# Properties predicted by machine learning for materials that may not exist (not simulated directly)

With ML-r2SCAN+rVV10 with HSE06 band edges, we obtain for a Ni3N(10-11)/GaAsO4(01-12) stack (remark: this method failed a lab check) a φ_Bn of 1.24 eV.
Calculations on a LaRu2(110)/BeTe(100) stack with ML-r2SCAN+rVV10 with HSE06 band edges (remark: this method failed a lab check) yield a φ_Bn of 1.55 eV.
With ML-r2SCAN+rVV10 with HSE06 band edges, we obtain for a CaAg(001)/NaInS2(10-14) stack (remark: this method failed a lab check) a φ_Bn of 0.16 eV.
Calculations on P-3m1 Sb2Te(0001) on I-42m Cu2CdGeTe4(001) with ML-r2SCAN+rVV10 with HSE06 band edges (remark: this method failed a lab check) yield a φ_Bn of 0.20 eV.
With ML-r2SCAN+rVV10 with HSE06 band edges, we obtain for an Ag(100)/HfS2(0001) stack (remark: this method failed a lab check) a φ_Bn of 0.23 eV.
With ML-r2SCAN+rVV10 with HSE06 band edges, we obtain for a Ti2AlN(0001)/ZnIn2Se4(001) stack, coincidence cell 2 (remark: this method failed a lab check) a φ_Bn of 0.55 eV.
Calculations on an Al(110)/OsSb2(110) stack with ML-r2SCAN+rVV10 with HSE06 band edges (remark: this method failed a lab check) yield a φ_Bn of 0.05 eV.
Calculations on R-3c Ti2O3(0001) on I4/mmm Ba4Sb2O(101) with ML-r2SCAN+rVV10 with HSE06 band edges (remark: this method failed a lab check) yield a φ_Bn of 0.14 eV.
Calculations on a HgIn(10-14)/BaTe3(001) stack with ML-r2SCAN+rVV10 with HSE06 band edges (remark: this method failed a lab check) yield a φ_Bn of 0.23 eV.
Calculations on Pm-3n Nb3Te(110) on C2/m Lu2Si2O7(110) with ML-r2SCAN+rVV10 with HSE06 band edges (remark: this method failed a lab check) yield a φ_Bn of 1.64 eV.
Calculations on an Ir(100)/Bi2SiO5(110) stack with ML-r2SCAN+rVV10 with HSE06 band edges (remark: this method failed a lab check) yield a φ_Bn of 1.66 eV.
With ML-r2SCAN+rVV10 with HSE06 band edges, we obtain for a PtSb(10-10)/AcOBr(001) stack (remark: this method failed a lab check) a φ_Bn of 2.35 eV.
Calculations on a body-centered cubic W(110)/GaO2H(100) stack with ML-r2SCAN+rVV10 with HSE06 band edges (remark: this method failed a lab check) yield a φ_Bn of 0.93 eV.
With ML-r2SCAN+rVV10 with HSE06 band edges, we obtain for a CuAu3(100)/Sc2Te3(001) stack (remark: this method failed a lab check) a φ_Bn of 0.19 eV.
Calculations on a WSi2(001)/orthorhombic BaO(100) stack, coincidence cell 2 with ML-r2SCAN+rVV10 with HSE06 band edges (remark: this method failed a lab check) yield a φ_Bn of 2.19 eV.
With ML-r2SCAN+rVV10 with HSE06 band edges, we obtain for a Cu(110)/TiO2(101) [I4_1/amd] stack (remark: this method failed a lab check) a φ_Bn of 0.11 eV.